Learned estimates of DFT results for real and hypothetical materials.

When largely disordered Sc3Ni/amorphous Al2O3 is calculated with ML-r²SCAN (remark: a learned potential made the glass; this method failed a lab check), the effective gate work function φ_m,eff is 3.35 eV. When amorphous B0.73Hf0.27O0.702N0.622 is calculated with ML-r²SCAN+rVV10 (remark: a learned potential made the glass), the formation energy is -1.99 eV per atom. We ran ML-r²SCAN+U and HSE06 on orthorhombic FeGa2AlCa2O8 [Cmcm, #63] and found that its ε_inf is 3.44. When the In0.125Ga0.875As0.8125P0.1875/Hg0.375Zn0.625S0.5Se0.5 heterojunction on GaAs(001) is calculated with ML-HSE06+SOC (remark: this method failed a lab check), the conduction band step from In0.125Ga0.875As0.8125P0.1875 to Hg0.375Zn0.625S0.5Se0.5 is -0.55 eV. When MnCuBe6 [Fd-3m] is calculated with ML-r²SCAN, the heat of formation is -0.10 eV per atom. We ran ML-r²SCAN+rVV10 with HSE06 band edges on P63/mmc Mg(0001) on F-43m GaN(100) (remark: this method failed a lab check) and found that its electron Schottky barrier is 0.82 eV. We ran ML-r²SCAN with HSE06's shift on amorphous Zr78Ge7As15 (at.%) (remark: a learned potential made the glass; this method failed a lab check) and found that its estimated E_g (Tauc) is 2.74 eV. When orthorhombic WSr2O4S [Pna21, #33] is calculated with ML-HSE, the estimated band gap E_g is 3.32 eV.